Approximate values from a learned model for materials that may not exist (not simulated directly).

We ran an ML model of a dielectric-dependent hybrid+SOC on the Ca$_x$Pb$_{1-x}$HfO$_3$ (x = 0.5)/BaHf$_x$Sn$_{1-x}$O$_3$ (x = 0.5) interface grown on SrTiO$_3$(001) (remark: this method failed a lab check) and found that its hole barrier from Ca$_{0.5}$Pb$_{0.5}$HfO$_3$ into BaHf$_{0.5}$Sn$_{0.5}$O$_3$ is 1.66 eV.
We ran an ML model of a dielectric-dependent hybrid+SOC on SrSnO3/PbZr0.75Hf0.25O3 on KTaO3(001) (remark: this method failed a lab check) and found that its hole barrier from SrSnO$_3$ into PbZr$_{0.75}$Hf$_{0.25}$O$_3$ is -1.44 eV.
We ran an ML model of a dielectric-dependent hybrid+SOC on LaAlO3/NaNbO3 on PbTiO3(001) (remark: this method failed a lab check) and found that its hole barrier from LaAlO$_3$ into NaNbO$_3$ is 0.07 eV.
When β-Al0.75Ga1.25O3/β-Al0.75In0.25GaO3 on β-Ga2O3(010) is calculated with an ML model of a dielectric-dependent hybrid+SOC (remark: this method failed a lab check), the hole barrier from β-Al$_{0.75}$Ga$_{1.25}$O$_3$ into β-Al$_{0.75}$In$_{0.25}$GaO$_3$ is 0.00 eV.
When KNbO3/Ba0.5Pb0.5Hf0.25Ti0.75O3 on SrZr0.25Ti0.75O3(001) is calculated with an ML model of a dielectric-dependent hybrid+SOC (remark: this method failed a lab check), the hole barrier from KNbO$_3$ into Ba$_{0.5}$Pb$_{0.5}$Hf$_{0.25}$Ti$_{0.75}$O$_3$ is -0.68 eV.
When the PbTiO$_3$/BaSnO$_3$ interface grown on BaSn$_{0.75}$Ti$_{0.25}$O$_3$(001) is calculated with an ML model of a dielectric-dependent hybrid+SOC (remark: this method failed a lab check), the hole barrier from PbTiO$_3$ into BaSnO$_3$ is 1.53 eV.
When the β-Al$_{0.5}$In$_{0.25}$Ga$_{1.25}$O$_3$/β-(Al$_x$Ga$_{1-x}$)$_2$O$_3$ (x = 0.625) interface grown on β-Ga$_2$O$_3$($\bar{2}$01) is calculated with an ML model of a dielectric-dependent hybrid+SOC (remark: this method failed a lab check), the hole barrier from β-Al$_{0.5}$In$_{0.25}$Ga$_{1.25}$O$_3$ into β-Al$_{1.25}$Ga$_{0.75}$O$_3$ is 0.43 eV.
We ran an ML model of a dielectric-dependent hybrid+SOC on the KTaO$_3$/LaAl$_x$Lu$_{1-x}$O$_3$ (x = 0.25) interface grown on KTaO$_3$(001) (remark: this method failed a lab check) and found that its hole barrier from KTaO$_3$ into LaAl$_{0.25}$Lu$_{0.75}$O$_3$ is -0.57 eV.
When the Na$_x$Ag$_{1-x}$NbO$_3$ (x = 0.5)/AgSbO$_3$ interface grown on SrGeO$_3$(001) is calculated with an ML model of a dielectric-dependent hybrid+SOC (remark: this method failed a lab check), the hole barrier from Na$_{0.5}$Ag$_{0.5}$NbO$_3$ into AgSbO$_3$ is 0.30 eV.
We ran an ML model of a dielectric-dependent hybrid+SOC on the LaScO$_3$/PbSnO$_3$ interface grown on Y$_{0.5}$Bi$_{0.5}$GaO$_3$(001) (remark: this method failed a lab check) and found that its hole barrier from LaScO$_3$ into PbSnO$_3$ is -0.50 eV.
When La0.5Bi0.5Al0.25Sc0.75O3/NaTaO3 on BaSn0.5Ti0.5O3(001) is calculated with an ML model of a dielectric-dependent hybrid+SOC (remark: this method failed a lab check), the hole barrier from La$_{0.5}$Bi$_{0.5}$Al$_{0.25}$Sc$_{0.75}$O$_3$ into NaTaO$_3$ is 0.63 eV.
We ran an ML model of a dielectric-dependent hybrid+SOC on SrTiO3/La0.5Y0.5ScO3 on LaScO3(001) (remark: this method failed a lab check) and found that its hole barrier from SrTiO$_3$ into La$_{0.5}$Y$_{0.5}$ScO$_3$ is 0.47 eV.